# Predictions of a model fitted to DFT for real and hypothetical materials (not simulated directly)

Calculations on Mg$_2$Ta$_2$Si$_2$Mo$_2$O$_{15}$ (C2/c, #15) with ML-r2SCAN+U yield a hole effective mass m$_p$* of 8.0 m_e. Calculations on K$_2$HfCu$_2$F$_{10}$ (F$\bar{4}$3m, #216) with ML-r2SCAN meta-GGA yield a hole effective mass m$_p$* of 7.8 m_e. With ML-r2SCAN+rVV10, we obtain for PaTiF$_9$ (Pmc2$_1$, #26) a hole effective mass m$_p$* of 11.2 m_e. With ML-r2SCAN+rVV10, we obtain for KSrBiBr$_6$ (I$\bar{4}$m2, #119) a hole effective mass m$_p$* of 2.58 m_e. Calculations on SrOsCl6 (R-3m) with ML-r2SCAN+rVV10 yield a hole effective mass m$_p$* of 4.2 m_e. With ML-r2SCAN meta-GGA, we obtain for CaZn$_2$CrN$_4$ (Pmn2$_1$, #31) a hole effective mass m$_p$* of 1.57 m_e. With ML-r2SCAN meta-GGA, we obtain for MgF2 (P42/nmc) a hole effective mass m$_p$* of 4.9 m_e. Calculations on caesium gadolinium sulfate (P$\bar{3}$, #147) with ML-r2SCAN meta-GGA yield a hole effective mass m$_p$* of 12.4 m_e. Calculations on Sr$_3$MgAs$_6$O$_{18}$I$_2$ (R3, #146) with ML-r2SCAN+rVV10 yield a hole effective mass m$_p$* of 2.83 m_e. Calculations on LiSr$_4$(CN$_2$)$_3$I$_3$ (P6$_3$/mmc, #194) with ML-r2SCAN meta-GGA yield a hole effective mass m$_p$* of 2.81 m_e. With ML-r2SCAN meta-GGA, we obtain for KNaH$_2$(SO$_4$)$_2$ (P2$_1$2$_1$2$_1$, #19) a hole effective mass m$_p$* of 20.7 m_e. Calculations on AcCrO$_3$ (Imma, #74) with ML-r2SCAN+U yield a hole effective mass m$_p$* of 3.8 m_e. Calculations on LiSb(GaO$_3$)$_2$ (P2$_1$/c, #14) with ML-r2SCAN meta-GGA yield a hole effective mass m$_p$* of 5.3 m_e. With ML-r2SCAN+rVV10, we obtain for K$_3$Mg$_2$Tl$_9$HgSe$_9$ (C2, #5) a hole effective mass m$_p$* of 1.08 m_e. With ML-r2SCAN meta-GGA, we obtain for Lu2Zn2O5 (C2/m) a hole effective mass m$_p$* of 1.54 m_e. With ML-HSE06 with spin-orbit coupling where it matters, averaged at 300 K, over all directions, we obtain for In3Fe2BIr3S15 (Pna21) (carriers: holes) a HSE06 mean hole effective mass m$_h$* of 2.88 m_e.